1. HfFe2Se4 [#10], Vac_Se^{×} defect: ML-r2SCAN+rVV10 total magnetic moment change ΔM upon vacancy formation 0.018 μ_B
2. HfAg2Cs2S4 [#21], Vac_S^{×} defect: ML-r2SCAN+rVV10 total magnetic moment change ΔM upon vacancy formation 0.002 μ_B
3. GeC2O4 [#14], Vac_Ge^{×} defect: ML-r2SCAN+U total magnetic moment change ΔM upon vacancy formation 0.036 μ_B
4. V2Y3N6 [#139], Va_N^{×} defect: ML-DFT (r2SCAN) total magnetic moment change ΔM upon vacancy formation 0.032 μ_B
5. Ag5Tl2S6 [#8], Vac_S^{×} defect: ML-DFT (r2SCAN) total magnetic moment change ΔM upon vacancy formation 0.001 μ_B
6. Li6O4 [#164], Vac_Li^{×} defect: ML-DFT (r2SCAN) total magnetic moment change ΔM upon vacancy formation 0.800 μ_B
7. Ti4BN2 [#63], Vac_N^{×} defect: ML-DFT (r2SCAN) total magnetic moment change ΔM upon vacancy formation 0.000 μ_B
8. Co3Fe4Mn2Si6B4 [#147], Vac_Si^{×} defect: ML-DFT (r2SCAN) total magnetic moment change ΔM upon vacancy formation 1.230 μ_B
9. CaOsEr2 [#225], Vac_Os^{×} defect: ML-DFT (r2SCAN) (remark: 4f moments left out) total magnetic moment change ΔM upon vacancy formation 0.006 μ_B
10. Cu3ZrSe4 [#31], Vac_Cu^{×} defect: ML-DFT (r2SCAN) total magnetic moment change ΔM upon vacancy formation -0.007 μ_B
11. TlYSiO4 [Pnma], neutral O vacancy: ML-DFT (r2SCAN) total magnetic moment change ΔM upon vacancy formation -0.001 μ_B
12. Ga3RhCa3 [#12], Vac_Ga^{×} defect: ML-DFT (r2SCAN) total magnetic moment change ΔM upon vacancy formation 0.002 μ_B
13. AlBaGe3 [#42], Vac_Al^{×} defect: ML-DFT (r2SCAN) total magnetic moment change ΔM upon vacancy formation -0.001 μ_B
14. ZrTe2O6 [#92], Vac_O^{×} defect: ML-DFT (PBEsol) total magnetic moment change ΔM upon vacancy formation 0.004 μ_B
15. Ti3Li7N6 [#162], Vac_N^{×} defect: ML-DFT (r2SCAN) total magnetic moment change ΔM upon vacancy formation 0.008 μ_B
16. BiSbS [R-3m], neutral Sb vacancy: ML-r2SCAN+rVV10 total magnetic moment change ΔM upon vacancy formation -0.001 μ_B